Learned estimates of DFT results for materials that may not exist (not simulated directly)

When Cu2Sr2TeO6I2 (space group P21/c, No. 14) is calculated with ML-r²SCAN+U, the magnetic moment per atom is 0.000 μB per atom.
We ran ML-DFT (r2SCAN) on AuKS (space group Ccce, No. 68) and found that its estimated smallest direct gap including spin–orbit coupling (SOC) is 2.44 eV.
When Li2AlInP4O14 (space group P1, No. 1) is calculated with ML-r²SCAN+U shifted to the HSE06 gap, the index of refraction at 589 nm is 1.60.
We ran ML-DFT (r2SCAN) on Ru2KRb3O8 (space group P-3m1, No. 164) and found that its valence-band hole effective mass within the ab plane is 18.9 m_e.
When Au4CuTa2La (space group R-3m, No. 166) is calculated with ML-DFT (r2SCAN), the reflectance at 450 nm is 50.8 %.
When ZnH25C21N2O16 (space group I4mm, No. 107) is calculated with ML-r²SCAN+rVV10 shifted to the HSE06 gap, the linear absorption coefficient (direct transitions, 589 nm) is 0.0 per μm.
We ran ML-DFT (r2SCAN) on Hf3ScC3N (space group I4mm, No. 107) and found that its C13 is 108 GPa.
We ran ML-r²SCAN shifted to the HSE06 gap on K2PdO3 (space group P-1) and found that its birefringence (λ = 589 nm) is 0.63.
When CuBaSeF (space group P4/nmm, No. 129) is calculated with ML-r²SCAN shifted to the HSE06 gap, the linear absorption coefficient (direct transitions, 589 nm) is 0.0 per μm.
When GaCoMnCr (space group Cmmm, No. 65) is calculated with ML-DFT (r2SCAN), the volume per atom is 12.8 Å³/atom.
When AuV8Ta3 (space group P3m1, No. 156) is calculated with ML-DFT (r2SCAN), the resistivity × MFP, worst axis is 20.4 ×10⁻¹⁶ Ω m².
We ran ML-r²SCAN with spin–orbit coupling on PaSr2Li3Se6 (space group C2/m, No. 12) and found that its bandgap (r2SCAN, SOC included) is 1.66 eV.